Estimates, from a fitted model

For each compound: ML-estimated high-frequency permittivity; ML-estimated enthalpy of formation [eV/atom]; ML-estimated thermal conductivity k [W/(cm K)]; ML-estimated volume per atom V₀ [Å³/atom]; ML-estimated shear modulus [GPa]
FI: 4.41 -0.9 0.0121 25 7.2
MgGeP2 (I-42d): 8.2 -0.41 0.213 22 32.8
Pd0.96Ni0.04Br: 7.7 -0.39 0.0152 22 13.0
Fe0.89Cu0.11Cr2S4: 11.9 -0.74 0.0279 17.7 38.6
BAs0.92S0.08: 8.9 -0.20 1.86 13.9 114
FeI3: 6.0 -0.30 0.0111 36 7.8
ClO3TbTi: 3.98 -3.4 0.0281 15.1 43.7
GaKS2: 4.07 -1.3 0.0277 25 14.3
Li3Yb3SbAs3: 10.9 -1.1 0.0179 22 29.1
cubic B6Ca3La2O15 (No. 206): 3.03 -3.2 0.0328 11.7 49.0
hexagonal K0.85Na0.15SrCO3F (No. 187): 2.40 -2.6 0.0166 15.7 23.0
Nb2O13Ti4: 6.0 -3.1 0.0355 11.1 94
Sc2MoO6: 4.98 -3.0 0.058 11.6 69